BaNiRuSb2 (space group I-4m2) by ML-r2SCAN meta-GGA → color coordinate L* 71
Mg4Mn6SrTe15 (space group Im-3m) by ML-r2SCAN+U → vibrational Helmholtz free energy at 50 K 21 meV/atom
Zn20NiBi4Rh3 (space group C2) by ML-r2SCAN meta-GGA → spin polarisation of the current 16 %
NiBiSe (space group P213) by ML-r2SCAN meta-GGA → ε_1 at 633 nm 6
CaCu2Y3 (space group Pmc2_1) by ML-r2SCAN meta-GGA → interband imaginary permittivity ε″ at 2 eV 14
Zr4Fe5Si3Ge6 (space group Pmma) by ML-r2SCAN meta-GGA → cohesion energy 5.1 eV/atom
CoNb3O24P6 (space group P1) by ML-r2SCAN+U → ΔE to next VB (same spin) 0.01 eV
Zn3SeO7 (space group P21/m) by ML-r2SCAN meta-GGA → m_h* (DOS) 5 m₀
Cr2F13ScSn (space group P3m1), T = 300 K by ML-r2SCAN+U → frequency below which phonons contribute 90% of κ_L 220 cm-1
AuCa2Ga11Hf6 (space group P4/mmm) by ML-r2SCAN meta-GGA → elastic stiffness constant C12 65 GPa
SrTa2O6 (100) [Pnma] with a GaP (110) [F-43m] overlayer by ML-r2SCAN+rVV10 → interfacial dipole 1.8 eV
NaSi3As3 (space group P63/m) by ML-r2SCAN meta-GGA → frequency of the strongest IR mode 341 cm-1
CoHfRh2 (space group P4/mmm) by ML-r2SCAN meta-GGA → mean imaginary part of the interband dielectric function from 800 to 2500 nm 28
Au5Cu4Pd (space group P4/mmm) by ML-r2SCAN meta-GGA → interband imaginary permittivity ε″ at 3 eV 7.4
Rh2MgSb (space group P21/c) by ML-r2SCAN meta-GGA → average volume per atom 16 Å³ per atom
Br6CsLiZr (space group P312) by ML-r2SCAN+rVV10 shifted to the HSE06 gap → direct absorption onset at α = 1 μm⁻¹ 4.1 eV
HfMn3Pd12 (space group P4/mmm) by ML-r2SCAN meta-GGA → interband imaginary permittivity ε″ at 5 eV 6.7
N4Ti3V(201) surface (space group Cmmm) by ML-r2SCAN meta-GGA → direction-averaged surface stress (tensile positive) 4.1 N/m
As4Mg2SiSn (space group I-4), Sb-for-Sn substitution by ML-r2SCAN+rVV10 with HSE06 band edges (remark: further charges may be stable) → transition level ε(1+/0) measured down from the CBM 0.5 eV
Al3Ba3Ir (space group P1) by ML-r2SCAN+rVV10 → total DOS at the Fermi energy 0.6 per eV per atom
O8P2RbU (space group P-3m1) by ML-r2SCAN+U shifted to the HSE06 gap → long-wavelength refractive index 1.7
CuLaPd4Zn2 (space group R-3m) by ML-r2SCAN meta-GGA → ε_1 at 633 nm -8
C36B54Al10 glass (density 3.259 g/cm³) by ML-r2SCAN+rVV10 (remark: a learned potential made the glass; the potential biases the coordination) → mean coordination number ⟨r⟩ 5
MgTe4Zn3 (space group I-42m) by ML-r2SCAN+rVV10 shifted to the HSE06 gap → direct absorption onset at α = 1 μm⁻¹ 2.5 eV